Estimates, from a fitted model

# ML-estimated Debye temperature θ_D [K]; ML-estimated bulk modulus [GPa]
Co5GaC2 = 451 211
Ge12 La1 Os4 = 342 145
Ni₀.₅₇Pd₀.₄₃ (Fm3̄m) = 352 182
Al1 Ta3 = 240 202
Ba1 Ru2 = 157 91
Eu2NiAgGe4 = 254 71
Pb1 Ta3 = 185 164
As1 Ni2 = 298 165
Ca2 Cu1 O7 Si2 = 483 100
Ga3Sb = 227 49.1
Li0.88Sb3O0.27Mn3.73 = 258 45.5
ErTaCu2Sn2 = 288 102
ScAsPt = 288 146
La3ZrAs5 = 272 80
Bi4 Dy3 Pt3 = 183 104
Al10Te16Pd3 = 193 30.3